These calculated values have been blurred a little, so none is exact

approximate HSE06 predicts that the nearest-neighbour configuration of substitutional Sr on the La site and an interstitial H atom in rhombohedral LaAlO3 in R-3c has a neutral binding energy of 5.89 eV. approximate HSE06 gives a complex of one C atom in place of a host Si atom and interstitial H at nearest-neighbour separation in zinc-blende SiGe (an ordered alloy) (remark: C_Si–H_i(-1) can rearrange into a lower defect; C_Si–H_i can rearrange into a lower defect; C_Si(0) can rearrange into a lower defect) a fixed-charge binding energy for C_Si(0) + H_i(-1) → C_Si–H_i(-1) of 0.92 eV. approximate HSE06 gives an arsenic atom occupying a gallium site next to beryllium replacing a gallium atom in cubic GaAs a binding energy (positive if they attract) (As_Ga(0) + Be_Ga(-1) → As_Ga–Be_Ga(-1)) of 0.13 eV. approximate HSE06 predicts that Ga occupying one Si site in the first coordination shell of the Ge-on-Si substitution in alpha-quartz SiO2 has a binding energy (positive if they attract) (Fermi level at the valence band's top) of 0.02 eV. approximate HSE06 gives the C-on-As substitution directly beside substitutional C on the As site in CuAu-I ordered InGaAs2 in P-4m2 (an ordered alloy) a binding energy (attraction positive) for C_As(-1) + C_As(-1) → C_As–C_As(-2) of -0.2 eV. approximate HSE06 predicts that a complex of Al on the Zn site and a vacant Zn site in sphalerite ZnTe has a binding energy of the complex formed via Al_Zn(+1) + v_Zn(-1) → Al_Zn–v_Zn(0) of 0.73 eV. approximate HSE06 gives C occupying one N site adjacent to a single Hf atom replacing Al in wurtzite AlN in P63mc a charge-neutral pair binding energy of 4.62 eV. approximate HSE06 predicts that F occupying one S site adjacent to P substituting for S in 2H-MoS2 has a binding energy (positive if they attract) (Fermi level at the valence band's top) of 0.26 eV. approximate HSE06 predicts that the nearest-neighbour configuration of the S-on-Ge substitution and one S atom in place of a host Ge atom in α-Ge has a charge-conserving binding energy for S_Ge(+1) + S_Ge(+1) → S_Ge–S_Ge(+2) of 2.02 eV. approximate HSE06 gives a complex of Al substituting for Si and N substituting for O in HfSiO4 in I41/amd (remark: Al_Si–N_O(+6) has rearranged away from the named sites; Al_Si–N_O(+6) may not be converged; N_O(+5) may not be converged; the host may rearrange around N_O(+5)) a binding energy associated with Al_Si(+1) + N_O(+5) → Al_Si–N_O(+6) of 4.73 eV. approximate HSE06 predicts that As on Si's site next to Pt on Si's site in silicon has a fixed-charge binding energy for As_Si(+1) + Pt_Si(0) → As_Si–Pt_Si(+1) of 0.21 eV. approximate HSE06 gives silicon at a carbon site next to a Si_C substitution in 4H-SiC a binding energy (attraction positive) for Si_C(0) + Si_C(0) → Si_C–Si_C(0) of -0.35 eV.